Predictions of a model fitted to DFT for real and hypothetical materials (not first-principles results):

Task: estimate the ML-r2SCAN with HSE06 band edges result for TaAl3 on c-BN(110) (remark: this method failed a lab check).
Answer: barrier height Φ_Bn 2.86 eV

Task: estimate the ML-r2SCAN+rVV10 with HSE06 band edges result for Pm-3m NdCd(110) on Pnma SrV2O6(001) (remark: this method failed a lab check; 4f levels left out).
Answer: barrier height Φ_Bn 0.50 eV

Q: What does ML-r2SCAN with HSE06 band edges give for a film of YGa2 on In2AsP (110) (remark: this method failed a lab check)?
A: The barrier height Φ_Bn is -0.21 eV.

Q: What does ML-r2SCAN give for the Mg-Pt-Sn compound Mg5Pt4Sn (space group P4/mmm, No. 123)?
A: The E_form is -0.73 eV atom⁻¹.

Task: estimate the ML-r2SCAN result for the (201) surface of La2Rh4Ga3 (space group Cmce).
Answer: specific surface energy 1.33 J/m²

Task: estimate the ML-r2SCAN result for a dilute Ru impurity in body-centered cubic Zn.
Answer: enthalpy of dissolution of the solute from its elemental form -0.15 eV

Q: What does ML-r2SCAN+U+rVV10 give for MnInO(AsO4) (space group Cc, No. 9)?
A: The predicted E_g is 1.23 eV.

Q: What does ML-r2SCAN give for amorphous Si61Al24Ba9Y6 oxide (remark: a learned potential made the glass)?
A: The static dielectric constant is 6.34.

Task: estimate the ML-r2SCAN with HSE06 band edges result for a film of ScCu on SiGe (001) (remark: this method failed a lab check).
Answer: barrier height Φ_Bn 0.27 eV

Task: estimate the ML-r2SCAN result for a film of Pt3Sn on InGaAs2 (110).
Answer: interfacial energy 0.28 J/m²

Q: What does ML-r2SCAN+rVV10 with HSE06 band edges give for AlF3 (0001) grown on SiO2 (001) (P41212)?
A: The valence band offset of the film with respect to the substrate is -2.57 eV.

Q: What does ML-HSE06 + SOC give for GaAs0.1875Sb0.8125/GaAs0.8125P0.1875 on GaAs(001) (remark: this method failed a lab check)?
A: The valence band offset of the first layer with respect to the second layer is 1.04 eV.

Task: estimate the ML-r2SCAN+rVV10 result for a-SnO2-Ga2O3-In2O3 (molar ratio 63:21.9:15.1) (remark: a learned potential made the glass).
Answer: Young's modulus E 124 GPa

Q: What does ML-r2SCAN give for PtAuSi4 (platinum gold silicide) (space group P4/mmm, No. 123)?
A: The unscreened plasma frequency is 5.31 eV.

Task: estimate the ML-r2SCAN result for a (10-12) slab of La4Pt3Se (lanthanum platinum selenide) (space group P63/mmc, No. 194).
Answer: work function 2.86 eV

Q: What does ML-HSE06 give for Sn2GeS4 (space group P21/m, No. 11)?
A: The predicted E_g is 1.76 eV.